{"formula": "amorphous Ti75Y25 oxide", "xc": "ML-r2SCAN meta-GGA", "remark": "a learned potential made the glass", "ε(0)": 27.9}
{"formula": "amorphous La0.66Zr0.24Hf0.1O1.67", "xc": "ML-r2SCAN meta-GGA", "remark": "a learned potential made the glass", "ε(0)": 25.3}
{"formula": "amorphous Si0.47Zr0.33Hf0.14Y0.06O1.97", "xc": "ML-r2SCAN meta-GGA", "remark": "a learned potential made the glass", "ε(0)": 10.9}
{"formula": "amorphous In69Zn16Se11W4 oxide", "xc": "ML-r2SCAN meta-GGA", "remark": "a learned potential made the glass", "ε(0)": 15.9}